Estimated by a model fitted to DFT

compound; space group; case; method; result
gallium(III) nitride; -; carbon–sodium complex (C_Ga–Na_Ga); estimated hybrid DFT (HSE06); binding energy (positive if they attract) (Fermi level at the conduction band's bottom) 1.67 eV
sphalerite (zinc sulphide); -; carbon–gallium complex (C_S–Ga_Zn); ML-hybrid DFT (HSE06); binding energy (positive if they attract) (C_S(-1) + Ga_Zn(+1) → C_S–Ga_Zn(0)) 1.01 eV
low quartz (silicon dioxide); -; lutetium–phosphorus complex (Lu_Si–P_Si); ML-predicted hybrid DFT (HSE06); binding energy (positive if they attract) (between neutral defects) 6.1 eV
monoclinic HZO; #7; lithium–copper complex (Li_Zr–Cuᵢ), an ordered alloy; surrogate hybrid DFT (HSE06); binding energy (positive if they attract) (Li_Zr(-3) + Cu_i(+2) → Li_Zr–Cu_i(-1)) 2.34 eV
alpha-quartz germania; -; zinc–nitrogen complex (Zn_Ge–Nᵢ); ML-estimated hybrid DFT (HSE06); binding energy (positive if they attract) (between neutral defects) 3.75 eV
sapphire (aluminum oxide); -; gallium–lithium complex (Ga_Al–Liᵢ); surrogate hybrid DFT (HSE06); binding energy (positive if they attract) (between neutral defects) 1.21 eV
rhombohedral LaAlO3; R-3c; Sc on La's site next to Ti on Al's site; estimated hybrid DFT (HSE06); binding energy (positive if they attract) (Sc_La(+1) + Ti_Al(+1) → Sc_La–Ti_Al(+2)) -0.01 eV
hexagonal lanthana; -; chlorine–magnesium complex (Cl_O–Mg_La); ML-predicted hybrid DFT (HSE06); binding energy (positive if they attract) (Cl_O(+1) + Mg_La(+1) → Cl_O–Mg_La(+2)) 1.18 eV
cubic carbon; #227; gallium–molybdenum complex (Ga_C–Mo_C); surrogate hybrid DFT (HSE06); binding energy (positive if they attract) (Ga_C(-1) + Mo_C(0) → Ga_C–Mo_C(-1)) 0 eV
cadmium telluride; -; calcium–vacancy complex (Ca_Cd–V_Te); ML-estimated hybrid DFT (HSE06); binding energy (positive if they attract) (between neutral defects) 0.36 eV
4H-silicon carbide; #186; arsenic–bismuth complex (As_C–Bi_Si); surrogate hybrid DFT (HSE06); binding energy (positive if they attract) (As_C(+1) + Bi_Si(-1) → As_C–Bi_Si(0)) 0.54 eV
diamond cubic Si; Fd-3m; Be on Si's site next to interstitial Co; surrogate hybrid DFT (HSE06); binding energy (positive if they attract) (between neutral defects) 2.25 eV
germanium; -; boron–potassium complex (B_Ge–Kᵢ); surrogate hybrid DFT (HSE06); binding energy (positive if they attract) (Fermi level at mid-gap) 0.29 eV
gallium(III) arsenide; -; boron–calcium complex (B_Ga–Ca_Ga); surrogate hybrid DFT (HSE06); binding energy (positive if they attract) (between neutral defects) 0.22 eV
ceria (cerium dioxide); #225; scandium–scandium complex (Sc_Ce–Sc_Ce); ML-hybrid DFT (HSE06); binding energy (positive if they attract) (Sc_Ce(-1) + Sc_Ce(+1) → Sc_Ce–Sc_Ce(0)) 0.94 eV
rutile SnO2; P42/mnm; vacancy of Sn next to interstitial Ni; surrogate hybrid DFT (HSE06); binding energy (positive if they attract) (Fermi level at mid-gap) 3.28 eV